Estimates, from a fitted model

# ML-estimated refractive index; ML-estimated bandgap [electron volts]
AlSb0.88As0.12: 3.3, 1.60
BaHO4: 1.6, 3.64
Na6MgO16Se4: 1.6, 4.87
Hf0.9Zr0.1Br2.87: 1.2, 0.87
Ba3SSe2: 2.2, 3.41
Fe2V3Na3Ge6O24: 1.9, 2.46
PRb4ZnCl3: 1.8, 2.17
CuZn2Ge2O7: 1.9, 3.17